At the ML-r2SCAN+rVV10 level, Cs2NaP [P6_3/mmc, #194] shows a valence band DOS mass of 7.1 m_e.
At the ML-r2SCAN level, Ir8Ge2Si [C2/m, #12] shows an absorptance averaged over the solar spectrum in the opaque limit of 37.6 %.